Predictions of a model fitted to DFT for real and hypothetical materials

With ML-r²SCAN+U, we obtain for Br1 Gd1 O4 W1 (P-1) a CBM effective mass of 2.49 m₀.
Calculations on a (001) slab of Mn2 Pd1 Tb1 (Cmcm) with ML-r²SCAN yield a WF of 3.72 eV.
With ML-HSE, we obtain for Ag3 Hf1 S8 Sc3 (C2/m) a high-frequency relative permittivity of 6.69.
With ML-r²SCAN, we obtain for a (010) slab of Ba1 Cu2 S4 Sr1 Zn1 (Cc) a surface energy σ of 0.55 J/m2.
Calculations on the NaNbO3/SrHfxGe1−xO3 (x = 0.25) heterojunction, pseudomorphic on LSAT(001) with an ML model of a dielectric-dependent hybrid with spin–orbit coupling (remark: this method failed a lab check) yield a valence band offset ΔE_v (positive if lower in SrHf0.25Ge0.75O3) of -0.07 eV.
Calculations on diamond (110) with a ZrB2 overlayer with ML-r²SCAN yield a specific interfacial energy of 4.81 J/m2.
Calculations on Re in Al at 900 K with ML-r²SCAN yield a free energy of grain boundary segregation of -0.29 eV.
Calculations on Ag1 Cl8 Li2 Pu1 (P-1) with ML-r²SCAN+rVV10 yield a hole effective mass of 3.8 m₀.
Calculations on Sr4As2O (101) on top of rhombohedral GeTe (11-20) with ML-r²SCAN+rVV10 with HSE06 band edges yield a valence band offset ΔE_v (positive if lower in GeTe) of -0.34 eV.
With ML-DD-r²SCANH, we obtain for As2 Hg1 (P41212) an estimated electronic band gap of 0.69 eV.
With ML-r²SCAN, we obtain for Ga1 In5 Rh4 (P4/mmm) a G of 44.1 GPa.
Calculations on Bi4 Ni2 O12 Po1 Sn1 (P-4) (at 300 K) with ML-r²SCAN+U yield a lattice thermal conductivity without isotope scattering of 1.39 W/(m·K).
With ML-r²SCAN+rVV10, we obtain for a (110) slab of Ba1 S5 Sb2 (Pna21) an E_vac − E_VBM of 4.97 eV.
With ML-r²SCAN, we obtain for a single magnesium impurity atom in W (Pm-3n) a solution energy E_sol (elemental solute reference) of 1.41 eV.
With an ML model of a learned potential, we obtain for amorphous Si86Sr14 oxynitride with 38% N a density (d) of 2.91 g/cc.
With ML-GGA-PBEsol, we obtain for a (001) slab of Ga3 N5 Ti1 Zr1 (I4mm) a surface energy σ of 0.84 J/m2.
Calculations on the interface between Sc (0001) and TaN-terminated ε-TaN-structured TaN (11−21) with ML-r²SCAN+rVV10 (remark: this method failed a lab check) yield a W_sep of 3.89 J/m2.
Calculations on C3 N6 Sm2 (C2/m) with ML-HSE (remark: 4f levels left out) yield an estimated electronic band gap of 3.46 eV.
With ML-r²SCAN, we obtain for a neutral Rh vacancy in ScRh2Si2 (I4/mmm) (Rh-rich) an energy of formation of 2.59 eV.
With an ML model of the study of a defect (r²SCAN+rVV10, against HSE06's band edges, with one trapped carrier's self-interaction removed), we obtain for Mn on the Mg site in Cd1 Mg2 S2 Se1 (Cmc21) (remark: further charges may be stable) an E_form (mid-gap Fermi level, growth conditions favoring the defect) of -0.10 eV.
With ML-r²SCAN+rVV10, we obtain for amorphous Ga-Se-Sb-Te (29 at.% Se, 21 at.% Sb and 14 at.% Te, balance Ga) (remark: a learned potential made the glass) a mass per unit volume of 5.32 g/cc.
Calculations on Na3HTe (P42/n) with ML-r²SCAN yield a CBM effective mass of 0.51 m₀.
Calculations on ZnTe/Zn0.3125Mg0.6875Se0.0625Te0.9375 on ZnTe(110) with ML-HSE06 with spin–orbit coupling (remark: this method failed a lab check) yield a valence band offset ΔE_v (positive if lower in Zn0.3125Mg0.6875Se0.0625Te0.9375) of 0.42 eV.
Calculations on amorphous In-Te (39 at.% Te, balance In) with ML-r²SCAN+rVV10 (remark: a learned potential made the glass) yield a mass per unit volume of 6.12 g/cc.
With ML-r²SCAN, we obtain for Al3Zn3Ga4Sn8 (C2/c) a plasma frequency ω_p of 4.48 eV.
Calculations on ScSi2O6 (C2/m) with ML-r²SCAN yield a CBM effective mass of 9.8 m₀.
Calculations on a dilute P solute in Hf (P6/mmm) with ML-r²SCAN yield a solution energy E_sol (elemental solute reference) of -0.86 eV.
Calculations on Be1 Ga2 Ni1 Sc2 Ti2 (Pm) with ML-r²SCAN yield an estimated electronic band gap of 0.00 eV.
Calculations on a neutral Hf-site vacancy in Hf1 Te4 (Ibam) (Hf-rich) with ML-r²SCAN+rVV10 yield an energy of formation of 4.36 eV.
With ML-r²SCAN, we obtain for Li1 O7 P2 Rb1 Zn1 (Pmc21) a hole effective mass of 7.7 m₀.
With ML-r²SCAN, we obtain for Ac2 Na2 O7 (P-3m1) an estimated electronic band gap of 3.01 eV.
Calculations on Co2 Ge1 Te5 (Pnnm) with ML-r²SCAN yield an electrical resistivity at 300 K of 80 μΩ·cm.